Estimated by a model fitted to DFT

At the ML-predicted HSE06 level, the Ta_Hf-Cr_i complex in monoclinic HfO2 (P21/c) (remark: shallow levels aren't counted) shows a transition level above valence band (+3/+2) of 2.58 eV.